Rough figures, taken from calculations and perturbed at random

- monoclinic HfO2 in P21/c, Ba on Hf's site next to interstitial Cu: approximate HSE06 hybrid DFT E_bind ((Ba_Hf–Cuᵢ)′ formed from Ba_Hf′′ + Cuᵢ•, energy cost of separating the pair) 0.28 eV
- Si-I, complex formed by a substitutional Ge impurity and a C interstitial: approximate HSE06 hybrid DFT E_bind ((Ge_Si–Cᵢ)× formed from Ge_Si× + Cᵢ×, energy cost of separating the pair) 0.42 eV
- wurtzite GaN in P63mc, O on N's site next to interstitial N: approximate HSE06 hybrid DFT E_bind ((O_N–Nᵢ)× formed from O_N• + Nᵢ′, energy cost of separating the pair) 1.36 eV
- m-ZrO₂, complex formed by Sr on the Zr site and a H interstitial: approximate HSE06 hybrid DFT E_bind ((Sr_Zr–Hᵢ)′′′ formed from Sr_Zr′′ + Hᵢ′, energy cost of separating the pair) -0.28 eV